Estimates for ideal, clean interfaces

At the ML-r2SCAN+rVV10 level, cubic Ag(110) with a hexagonal Os(10-11) overlayer shows an interfacial work of separation of 3.15 J/m².
According to ML-r2SCAN+rVV10, cubic Cu(100) with a monoclinic Nb2Se(001) overlayer has an interfacial work of separation of 1.64 J/m².
According to ML-r2SCAN+rVV10, tetragonal NdOCl(001) with a hexagonal CuScO2(11-20) overlayer has an interfacial work of separation of 0.55 J/m².
At the ML-r2SCAN+rVV10 level, orthorhombic NaMgF3(101) with a tetragonal TiAl3(001) overlayer (remark: this method failed a lab check: work of separation) shows an interfacial work of separation of 1.01 J/m².
At the ML-r2SCAN+rVV10 level, cubic CeO2(111) with a tetragonal La2Pd2O5(100) overlayer shows an interfacial work of separation of 1.1 J/m².
According to ML-r2SCAN+rVV10, cubic SmRh(110) with a tetragonal In(101) overlayer has an interfacial work of separation of 1.94 J/m².
According to ML-r2SCAN+rVV10, Im-3m Na(100) on P63/mmc Ti3Al(0001) has an interfacial work of separation of 1.16 J/m².
According to ML-r2SCAN+rVV10, Pm-3m MgPd(110) on Fm-3m LaH2(111) has an interfacial work of separation of 1.57 J/m².